A fitted model's guesses for materials that may not exist (not first-principles results)

[ML-r²SCAN] Au, molybdenum dissolved at low concentration: heat of solution ΔH_sol from the pure element = 1.35 eV
[ML-RPBE] CuBi3 in Imm2, (100) surface: adsorption energy of COOH calculated with the RPBE functional = 0.27 eV